{"formula": "Sc3Sb2Te", "sg": "Immm", "xc": "ML-r2SCAN+D4", "predicted energy gap [eV]": 0.0}